Within ML-HSE06 with spin–orbit coupling, GaSb0.5625As0.4375/Al0.5625Ga0.4375As0.25Sb0.75 grown on InP(001) (remark: this method failed a lab check) is found to have an electron barrier from the first layer into the second of 0.46 eV.
Within ML-hybrid DFT (HSE06), the (110) TiSr4SiS8 surface (Pmc21) (from the bulk band edges) is found to have an ionization energy of 6.42 eV.
Within ML-PBE0, LuZn3Hf3F21 (Cmc21) (remark: without LO-TO splitting) is found to have a highest zone-center phonon of 664 cm⁻¹.
Within ML-hybrid DFT (HSE06), Fe4Zr2NiAs4 (P-62c) is found to have a predicted band gap of 0.00 eV.
Within ML-r2SCAN+rVV10, AgLa6KGe2Se14 (P63) is found to have a shear modulus of 26.0 GPa.
CuB2F8 (C2/m) was studied in ML-hybrid DFT (HSE06), where its electronic permittivity equals 1.97.
the HfOs/α-Ga2O3(0001) interface was studied in ML-r2SCAN with HSE06 band edges (remark: this method failed a lab check), where its electron barrier equals 0.15 eV.
Within ML-DFT (r2SCAN), a neutral O vacancy in GaAuY4O (Cmcm) (O-rich) is found to have a formation energy of 6.56 eV.
amorphous Ga39Sn13Te30Se18 was studied in ML-r2SCAN+rVV10 (remark: a learned potential made the glass), where its formation energy equals -0.32 eV/atom.
Within an ML model of a learned potential, non-crystalline (Al2O3)0.589(Y2O3)0.196(GeO2)0.214 is found to have a density of 3.63 g/cm³.
Within ML-r2SCAN with HSE06 band edges, the H interstitial in CdHg2Cs2Te3S (C2/m) (remark: further charges may be stable) is found to have a transition level above valence band (0/-1) of 1.39 eV.
Within ML-r2SCAN+rVV10, bilayer Nb2AgSe4 (remark: this method failed a lab check) is found to have a work of separation of 0.413 J/m².
Within ML-r2SCAN+rVV10 with HSE06 band edges, a monoclinic ScTaO4(110)/cubic Si(110) stack, lattice match 3 is found to have a valence offset (film less substrate) of -4.20 eV.
Within ML-DFT (r2SCAN), crystalline Cu3Ru on amorphous ZrO2 (remark: a learned potential made the glass; this method failed a lab check) is found to have an effective work function of 4.38 eV.
Within ML-DFT (r2SCAN), the (001) MnCu2SiTe4 surface (I-42m) is found to have a surface energy of 0.34 J/m².
Within ML-hybrid DFT (HSE06), BeSi4C4 (R3m) is found to have a predicted band gap of 1.69 eV.
P6/mmm NdGa2(10-11) on P-3m1 BaMg2Bi2(10-11), fit 4 was studied in ML-r2SCAN+rVV10 with HSE06 band edges (remark: this method failed a lab check; 4f levels left out), where its electron barrier equals 0.44 eV.
non-crystalline (Al2O3)0.409(Ta2O5)0.165(SiO2)0.299(TiO2)0.126 was studied in ML-DFT (r2SCAN) (remark: a learned potential made the glass), where its predicted gap with tail states equals 3.37 eV.
SiO2/HfO2 (amorphous, oxide dipole layer with Y/Al = 75/25) was studied in ML-DFT (r2SCAN) (remark: a learned potential made the glass; this method failed a lab check; the HfO2 is largely crystalline), where its threshold shift equals -0.288 V.
Within ML-r2SCAN+rVV10, Al2InKN2 (P-6m2) is found to have a predicted band gap of 0.00 eV.
the (101) NiTa4Ge surface (P4/mcc) was studied in ML-DFT (r2SCAN), where its surface energy equals 2.65 J/m².
Mn3TiN (P4/mmm) was studied in ML-DFT (r2SCAN), where its predicted band gap equals 0.00 eV.
Within ML-r2SCAN with hybrid band edges, Si3P4 on top of 4H-SiC (remark: a learned potential made the glass; this method failed a lab check) is found to have an electron barrier of 0.45 eV.
Within ML-DFT (r2SCAN), NiPd2Ge4 (R-3m) is found to have a formation energy of -0.21 eV per atom.
The (100) surface of BaNi2In (Pmma) was studied in ML-RPBE, where its adsorption energy of C by RPBE equals 2.52 eV.
the (001) ordered PtSn0.5Ge0.5 surface (Pmmn) was studied in ML-DFT (r2SCAN), where its work function equals 4.51 eV.
Within ML-r2SCAN+rVV10, the (10-12) surface of La2Zn2Te (P-6m2) is found to have a surface energy of 0.98 J/m².
WTcNb10Bi4O36 (P-1) was studied in ML-DFT (r2SCAN), where its bulk modulus equals 97 GPa.
Mn2Lu2O5 (I-4c2) was studied in ML-r2SCAN+U, where its predicted band gap equals 1.64 eV.
Within ML-RPBE, the (001) PbPt5CoSc surface (P4/mmm) is found to have an adsorption energy of O by RPBE of 1.82 eV.
non-crystalline (Ga2O3)0.48(Bi2O3)0.29(La2O3)0.23 was studied in ML-DFT (r2SCAN) (remark: a learned potential made the glass), where its static dielectric constant equals 18.5.
Ba3VO5 (I4/mcm) was studied in ML-r2SCAN+U+rVV10, where its formation energy equals -2.99 eV per atom.